Y10Te9Se3 [P21/c] | ML-r²SCAN+rVV10 | ρλ 35.7 ×10⁻¹⁶ Ω m²
BaNb2Cu7Ni10 [P63mc] | ML-r2SCAN | ρλ 22.1 ×10⁻¹⁶ Ω m²
FeIn6Ge [Fmmm] | ML-r2SCAN | ρλ 17.0 ×10⁻¹⁶ Ω m²
CaGa6Zn6 [P6/mmm] | ML-r2SCAN | ρλ 12.3 ×10⁻¹⁶ Ω m²
Ca2CuPdN [P4/mmm] | ML-r2SCAN | ρλ 82 ×10⁻¹⁶ Ω m²
Sr3MgIn [Cmcm] | ML-r2SCAN | ρλ 31.9 ×10⁻¹⁶ Ω m²
La8Sn2Ge [C2/m] | ML-r2SCAN | ρλ 29.3 ×10⁻¹⁶ Ω m²
CoRh6Pd5 [Immm] | ML-r2SCAN | ρλ 7.8 ×10⁻¹⁶ Ω m²
Zn4GaAl [P-6m2] | ML-r2SCAN | ρλ 7.5 ×10⁻¹⁶ Ω m²
Ba7Pt3 [P63mc] | ML-r2SCAN | ρλ 52.6 ×10⁻¹⁶ Ω m²
Y4GeSe3 [Cmmm] | ML-r2SCAN | ρλ 20.2 ×10⁻¹⁶ Ω m²
MgGa16Sn3Au32 [Imm2] | ML-r2SCAN | ρλ 18.3 ×10⁻¹⁶ Ω m²
SrPd2Ge2 [P4/nmm] | ML-r2SCAN | ρλ 13.0 ×10⁻¹⁶ Ω m²
Y10InGa4Pd14 [P1] | ML-r2SCAN | ρλ 23.5 ×10⁻¹⁶ Ω m²
Li6La2YMg3 [R-3m] | ML-r2SCAN | ρλ 24.8 ×10⁻¹⁶ Ω m²
Zr2HfPt4Sn4 [Immm] | ML-r2SCAN | ρλ 42.9 ×10⁻¹⁶ Ω m²